Rough figures, taken from calculations and perturbed at random

We ran approximate HSE06 on As on Si's site next to Sb on Si's site in diamond cubic Si (space group Fd-3m) and found that its Fermi-level-dependent binding energy at the conduction band's bottom is -0.36 eV.
When interstitially diffusing Ta with charge +2 in polar orthorhombic HfO2 (unpaired electrons: 1) is calculated with approximate HSE06 (remark: r2SCAN's barrier changed by +0.33 eV from the smaller supercell to the larger, so it may not be converged in the cell's size), the energy barrier for diffusion (excluding formation) (along [0 0 1]) is 2.33 eV.